Estimated by a model fitted to DFT

Pm-3m TbMg(100) on F-43m AlP(110) | ML-predicted r2SCAN+rVV10 (remark: this method failed a lab check: work of separation) | ideal work of separation 2.3 J m⁻²
AgScO2 (01-12) covered by VN (100) | ML-predicted r2SCAN+rVV10 (remark: this method failed a lab check: work of separation) | ideal work of separation 1.23 J m⁻²
Pt3Ge2 (001) covered by IrGe4 (10-10) | ML-predicted r2SCAN+rVV10 | ideal work of separation 2.05 J m⁻²
ZnSnP2 (100) covered by CoCr2O4 (100) | ML-predicted r2SCAN+rVV10 | ideal work of separation 1.64 J m⁻²
Mo (110) covered by LuRh2 (111) | ML-predicted r2SCAN+rVV10 | ideal work of separation 4.98 J m⁻²
P63/mmc TaS2(0001) on P-6m2 LiPd(10-10) | ML-predicted r2SCAN+rVV10 | ideal work of separation 2.12 J m⁻²
HfGeTe4 (010) covered by rhombohedral Ga2O3 (01-12) | ML-predicted r2SCAN+rVV10 | ideal work of separation 0.29 J m⁻²
RbYS2 (0001) covered by CuInSe2 (101) | ML-predicted r2SCAN+rVV10 | ideal work of separation 0.27 J m⁻²
BiTaO4 (010) covered by MnTiO3 (01-12) | ML-predicted r2SCAN+rVV10 | ideal work of separation 1.2 J m⁻²
Tl (0001) on a Zr-terminated CaZrO3 (010) (orthorhombic perovskite structure) substrate | ML-predicted r2SCAN+rVV10 (remark: this method failed a lab check: a work of adhesion's change between two substrates) | ideal work of separation 0.6 J m⁻²
Fm-3m LaH2(111) on P-6m2 LiPd(10-11) | ML-predicted r2SCAN+rVV10 | ideal work of separation 1.67 J m⁻²
I-42d ZnCN2(110) on R-3m RbErO2(10-14) | ML-predicted r2SCAN+rVV10 | ideal work of separation 0.77 J m⁻²